Estimated by a model fitted to DFT

ML-estimated HSE06 predicts that a complex of interstitial Ni and one Ni atom in an interstitial position at nearest-neighbour separation in silicon has a binding energy when E_F lies at the valence band's top of 0.12 eV.
surrogate HSE06 gives P at an In site paired with Sn at an In site in crystalline InGaZnO4, with Ga and Zn ordered in rows an equilibrium binding energy at the valence band's top of -0.48 eV.
surrogate HSE06 gives a complex of Cd replacing a Hf atom and interstitial Cu in monoclinic HfO2 a binding energy of the pair in charge state -3 of 0.17 eV.
surrogate HSE06 predicts that the nearest-neighbour configuration of Cu on the Al sublattice and the Fe interstitial in α-Al2O3 has an energy released by the reaction Cu_Al(-1) + Fe_i(+2) → Cu_Al–Fe_i(+1) of 1.92 eV.
ML-estimated HSE06 gives the first-neighbour pair formed by substitutional Ga on the Zr site and the Zr monovacancy in monoclinic ZrO2 a E_B (neutral) of 1.01 eV.
ML-predicted HSE06 gives hafnium on the germanium site next to a sodium interstitial in α-quartz GeO2 (P3121) a complex binding energy, Hf_Ge(0) + Na_i(-1) → Hf_Ge–Na_i(-1) of 0.59 eV.
ML-estimated HSE06 gives the Ga_Mo-O_S complex in bulk 2H-MoS2 a binding energy (positive if they attract) (Ga_Mo(-1) + O_S(0) → Ga_Mo–O_S(-1)) of 0.27 eV.
ML-predicted HSE06 gives the Sc-on-Al substitution and the Sr-on-Al substitution side by side in wurtzite AlN a neutral-state association energy of 0.06 eV.
ML-estimated HSE06 gives F at a N site paired with a Li interstitial in wurtzite GaN (P63mc) a binding energy with pair and constituents neutral of 0.44 eV.
ML-estimated HSE06 predicts that C at a N site next to a Hf_B substitution in c-BN has a fixed-charge binding energy for C_N(0) + Hf_B(+1) → C_N–Hf_B(+1) of 0.3 eV.
ML-predicted HSE06 gives interstitial Na next to interstitial O in 4H-SiC a binding energy at E_F = the conduction band's bottom of 1.44 eV.
ML-HSE06 predicts that In on the Mg site beside a C_O substitution in MgO (Fm-3m) has an energy lowering upon pairing, C_O(+2) + In_Mg(+1) → C_O–In_Mg(+3) of -0.58 eV.